Estimated by a model fitted to DFT

ML-r2SCAN+rVV10 predicts that a film of tetragonal NiSi3P4 (100) on cubic CaTe (100) has an ideal work of separation of 0.4 J m⁻².
ML-r2SCAN+rVV10 gives a film of tetragonal Ba2Nb5O9 (001) on B2 TiTc (110) an ideal work of separation of 2.2 J m⁻².
ML-r2SCAN+rVV10 gives a film of L21 Co2FeAl (111) on rhombohedral CuInO2 (01-12) (remark: this method failed a lab check: work of separation) an ideal work of separation of 2 J m⁻².
ML-r2SCAN+rVV10 gives a film of orthorhombic Ta5B6 (010) on hexagonal Ti2AlC (0001) an ideal work of separation of 5.7 J m⁻².
ML-r2SCAN+rVV10 gives a film of delafossite PtCoO2 (01-12) on orthorhombic W2C (101) an ideal work of separation of 3.3 J m⁻².
ML-r2SCAN+rVV10 predicts that a film of cubic TaC (100) on tetragonal NbAs (103) has an ideal work of separation of 1.3 J m⁻².
ML-r2SCAN+rVV10 predicts that Fd-3m MgCu2(110) on P-1 Mg2V2O7(010) (remark: this method failed a lab check: work of separation) has an ideal work of separation of 1.2 J m⁻².
ML-r2SCAN+rVV10 gives a film of α-BaCu2S2 (001) on hexagonal PbI2 (0001) [4H polytype] an ideal work of separation of 0.4 J m⁻².
ML-r2SCAN+rVV10 gives I4/m Nb5Te4(100) on R-3m GaGeTe(0001) (remark: this method failed a lab check: work of separation) an ideal work of separation of 0.2 J m⁻².
ML-r2SCAN+rVV10 predicts that a film of cubic Ba3SnO (111) on body-centered tetragonal In (101) has an ideal work of separation of 1.4 J m⁻².
ML-r2SCAN+rVV10 predicts that Pm-3m TaIr3(110) on Pm-3m TbMg(100) has an ideal work of separation of 4.5 J m⁻².
ML-r2SCAN+rVV10 predicts that a film of hexagonal ZnO (11-20) on rock-salt KH (110) has an ideal work of separation of 1.3 J m⁻².